Estimates for ideal, clean interfaces

estimated r²SCAN+rVV10 run on Mo₂B(101)/cubic La(111) finished: work of separation (WoS) = 3.32 J/m²
estimated r²SCAN+rVV10 run on Fm-3m Al(100) on P63/mmc Mo2GaC(10-10) finished: work of separation (WoS) = 2.13 J/m²
estimated r²SCAN+rVV10 run on CoSn₂(101)/YNi₂(100) finished: work of separation (WoS) = 2.58 J/m²
estimated r²SCAN+rVV10 run on BaNbO₃(100)/Pt(111) finished: work of separation (WoS) = 3.46 J/m²
estimated r²SCAN+rVV10 run on NaAlF₄(010)/Rh₂O₃(010) finished: work of separation (WoS) = 0.45 J/m²
estimated r²SCAN+rVV10 run on Mo₂B(101)/Nb₂B₃(010) finished: work of separation (WoS) = 4.66 J/m²
estimated r²SCAN+rVV10 run on Ti₂Se(100)/Ac(111) finished: work of separation (WoS) = 2.13 J/m²
estimated r²SCAN+rVV10 run on Pm-3m ScRh3(100) on P-3m1 CaI2(0001) (remark: this method failed a lab check: work of separation) finished: work of separation (WoS) = 0.63 J/m²
estimated r²SCAN+rVV10 run on HfW₂(110)/YScO₃(100) (remark: this method failed a lab check: work of separation) finished: work of separation (WoS) = 2.48 J/m²
estimated r²SCAN+rVV10 run on SrHg(110)/Li₂S(110) (remark: this method failed a lab check: work of separation) finished: work of separation (WoS) = 0.88 J/m²
estimated r²SCAN+rVV10 run on Pm-3m HoRh(111) on F-43m CuI(111)B (remark: this method failed a lab check: work of separation) finished: work of separation (WoS) = 1.62 J/m²
estimated r²SCAN+rVV10 run on Ni₃Se₂(112̄0)/trigonal SiO₂(011̄1) (remark: this method failed a lab check: work of separation) finished: work of separation (WoS) = 1.87 J/m²